# Predictions of a model fitted to DFT

1L-GeS/PdTe$_2$ interface by ML-r2SCAN+rVV10 with HSE06 band edges (remark: this method failed a lab check) → n-type Schottky barrier 1.44 eV